# Properties predicted by machine learning for possibly hypothetical materials

| Compound | Space group | Method | Remark | Result |
|---|---|---|---|---|
| Al2O3–Ru3W interface | - | ML-r²SCAN | a learned potential made the glass | unrelaxed work of adhesion 1.74 J m⁻² |
| amorphous Ga41N59 at 2.482 g/cm³ | - | ML-r²SCAN+rVV10 | a learned potential made the glass | Young modulus 185 GPa |
| HfO2–crystalline SrTaN2 interface, with 4.5 O/nm² at the interface | - | ML-r²SCAN | a learned potential made the glass | unrelaxed work of adhesion 3.79 J m⁻² |
| film of MgCl2(0001) (P-3m1) on V3B2(201) (P4/mbm) | - | ML-r²SCAN+rVV10 | this method failed a lab check | interface separation energy 0.33 J m⁻² |
| β-Al0.75In0.25GaO3/β-Al1.5Ga0.5O3 on β-AlIn0.25Ga0.75O3(−201) | - | an ML model of a dielectric-dependent hybrid + SOC | this method failed a lab check | valence band offset of the first layer with respect to the second layer 0.45 eV |
| amorphous Ti54B24Ge14Ta8 oxide | - | ML-r²SCAN+rVV10 | a learned potential made the glass | energy of formation ΔEf -2.85 eV per atom |
| Cu(001)–BiOCl(001) interface | - | ML-r²SCAN+rVV10 with HSE06 band edges | - | electron Schottky barrier -0.17 eV |
| ordered Cd0.2Mg0.8Te | I-4 | ML-r²SCAN | - | E_f -0.94 eV per atom |